Estimates for ideal, clean interfaces

We ran surrogate r2SCAN+rVV10 on cubic rhodium(110) deposited on cubic Pd<sub>16</sub>S<sub>7</sub>(110) and found that its work of separation (WoS) is 3.7 J/m^2.

We ran surrogate r2SCAN+rVV10 on cubic MgPd(110) deposited on orthorhombic diniobium carbide (100) and found that its work of separation (WoS) is 2.6 J/m^2.

We ran surrogate r2SCAN+rVV10 on P42/mnm TaO2(101) on R-3m HgIn(01-12) and found that its work of separation (WoS) is 1.4 J/m^2.

When cubic TbZn(100) deposited on hexagonal lutetium(0001) is calculated with surrogate r2SCAN+rVV10, the work of separation (WoS) is 2.7 J/m^2.

We ran surrogate r2SCAN+rVV10 on orthorhombic Cu<sub>2</sub>SnTe<sub>3</sub>(121) deposited on hexagonal LiPd(10-11) and found that its work of separation (WoS) is 1.8 J/m^2.

We ran surrogate r2SCAN+rVV10 on I4/mmm TiAl3(101) on Pm-3m TbHg(100) and found that its work of separation (WoS) is 2.9 J/m^2.

When monoclinic Pt<sub>3</sub>Si(10-1) deposited on orthorhombic strontium stannate (001) is calculated with surrogate r2SCAN+rVV10 (remark: this method failed a lab check: work of separation), the work of separation (WoS) is 1.7 J/m^2.

When rhombohedral SrZrN<sub>2</sub>(10-14) deposited on cubic silver iodide (110) is calculated with surrogate r2SCAN+rVV10, the work of separation (WoS) is 0.7 J/m^2.

When tetragonal hafnium silicate (100) deposited on cubic lead selenide (110) is calculated with surrogate r2SCAN+rVV10, the work of separation (WoS) is 0.9 J/m^2.

When orthorhombic yttrium scandate (001) deposited on cubic silver bromide (100) is calculated with surrogate r2SCAN+rVV10, the work of separation (WoS) is 0.8 J/m^2.

We ran surrogate r2SCAN+rVV10 on cubic CuAu<sub>3</sub>(110) deposited on hexagonal yttrium disilicide (11-20) and found that its work of separation (WoS) is 2.2 J/m^2.

We ran surrogate r2SCAN+rVV10 on cubic SrPd<sub>2</sub>(111) deposited on cubic silver oxide (110) (remark: this method failed a lab check: work of separation) and found that its work of separation (WoS) is 2.9 J/m^2.

We ran surrogate r2SCAN+rVV10 on monoclinic scandium tantalate (110) deposited on rhombohedral neodymium aluminate (10-14) and found that its work of separation (WoS) is 2.2 J/m^2.

When orthorhombic YGe(010) deposited on cubic sodium(110) is calculated with surrogate r2SCAN+rVV10, the work of separation (WoS) is 0.9 J/m^2.

When cubic zinc sulfide (110) deposited on monoclinic bismuth vanadate (010) is calculated with surrogate r2SCAN+rVV10, the work of separation (WoS) is 0.6 J/m^2.

We ran surrogate r2SCAN+rVV10 on tungsten(111) [Im-3m] deposited on cubic MgAu(111) and found that its work of separation (WoS) is 3.8 J/m^2.